In place of calculations or measurements, all entries below give a machine-learned model's estimate of what the named method would yield. Some random noise has been added.

System: Pd(111) deposited over a sheet density of 1.1e15 F atoms per cm² on Nb2O5(111) (B-type pentoxide structure) (remark: not checked against measurements); functional: surrogate r2SCAN; work of separation: 0.9 J/m².
Method: surrogate r2SCAN+rVV10; property: interfacial work of separation (both surfaces relaxed, impurity retained by the one that binds it more strongly); structure: the Al(111)/C40-type TaSi2(11-21) stack with O impurities at 1.0e15 cm⁻² between the layers (remark: this method has passed no lab check, and failed one on pairs that react); value: 1.4 J/m².
Note on fluorite-type PbF2(111) coated with V(110), with 6.7 atoms/nm² of Cl at the boundary (remark: this method failed a lab check: a work of adhesion's change between two substrates): interfacial work of separation (both surfaces relaxed, impurity retained by the one that binds it more strongly) with surrogate r2SCAN+rVV10 is 0.7 J/m².
Within surrogate r2SCAN, the work of separation (relaxed separated slabs minus the joined interface, per unit area, with the impurity on its preferred side) for the In(101)/tetragonal zirconia-type HfO2(001) stack with N impurities at 2.9e14 cm⁻² between the layers (remark: not checked against measurements) comes to 0.59 J/m².
